Surrogate-model predictions

{"compound": "β-Si3N4", "system": "nearest-neighbor pair of Te in place of one N atom and Ge on the Si site", "method": "surrogate HSE06", "neutral-state association energy [eV]": 1.08}
{"compound": "alpha-quartz SiO2", "space_group": "P3221", "system": "interstitial Na next to interstitial Na", "method": "ML-estimated HSE06", "binding energy of the neutral pair [eV]": 3.46}
{"compound": "cubic In2O3", "system": "complex of a Cu atom at an interstitial site and a Cu_i interstitial", "method": "ML-HSE06", "binding energy (positive if they attract) (Cu_i(+1) + Cu_i(+1) → Cu_i–Cu_i(+2)) [eV]": 0.08}
{"compound": "zincite (ZnO)", "system": "one Zn atom in an interstitial position and C substituting for O side by side", "method": "ML-HSE06", "stabilization energy of the pair in C_O(0) + Zn_i(+2) → C_O–Zn_i(+2) [eV]": 0.71}
{"compound": "Si-I", "system": "O interstitial neighboring a vanadium interstitial", "method": "estimated HSE06", "binding energy E_b (O_{i}⁰ + vanadium_{i}⁰ -> (O_{i}–vanadium_{i})⁰, positive = bound) [eV]": 0.66}
{"compound": "SiGe, ordered as zinc blende (the real alloy is random)", "system": "F interstitial in the first coordination shell of the N interstitial", "method": "estimated HSE06", "binding energy with the Fermi level at the valence band's top [eV]": 0.65}
{"compound": "HfZrO4", "space_group": "Pc", "system": "complex of an Al atom occupying a Hf site and a Na interstitial, an ordered alloy", "method": "ML-estimated HSE06", "remark": "shallow levels aren't counted", "transition level above valence band (+1/0) [eV]": 0.75}
{"compound": "4H-SiC", "space_group": "P63mc", "system": "Na_C-C_i pair", "method": "surrogate HSE06", "remark": "shallow levels aren't counted", "transition level below conduction band (+2/+1) [eV]": 2.28}